Estimates, from a fitted model

Columns: ML-estimated formation enthalpy [eV/atom]; ML-estimated volume per atom [Å³]; ML-estimated modulus of rigidity [GPa]; ML-estimated Young's modulus [GPa]; ML-estimated Debye temperature Θ_D [kelvin]
Mo₄Pr₂O₁₁ | -2.59 12.75 64 167 440
Zr₂CeS₆ | -1.92 23.0 25.7 65 270
BaRu(AsO4)2 | -1.81 14.31 30.1 78 320
Sc₃TbI₁₂ | -1.44 39.2 8.9 22.5 130
CoBrF₇ | -1.41 14.99 10.0 24.5 210
Cd₃Gd₂K₆Br₆Cl₁₂ | -2.01 29.5 9.3 23.9 170
Fe₅Ba₂SO₁₂ | -2.08 13.68 36.4 97 370
GaBaH₅ | -0.32 13.73 16.0 39.1 280
Bi₄Ag₆Ba | -0.19 25.3 16.0 44.0 140
S₂O₃ | -1.07 17.84 6.9 17.5 210
SbP₂ | -0.05 22.3 28.1 68 280
Zr₃S₄ [No. 223] | -1.81 19.31 51 128 370
Rh₃Ce₄ [No. 220] | -0.72 24.1 19.3 53 160
Yb3GaSb4 | -0.84 27.6 25.7 65 190
NaC₈ | 0.04 10.57 75 180 600
TlKS | -0.82 30.7 8.6 22.1 140
RbB₁₃ | -0.10 8.99 146 340 1000
Os₂N [No. 194] | 0.21 11.52 151 381 400
Ca3Tl2S6 | -1.38 24.9 21.5 54 230
Hg₅TeF₁₁ | -1.63 15.91 14.2 38.5 170
OsNiSb₆ | -0.18 23.6 48.5 123 240
SmVS4 | -1.43 22.1 22.4 58 270
Ce₂P | -1.13 26.5 35.1 88 240
PtF₂ | -1.22 13.64 24.1 64 220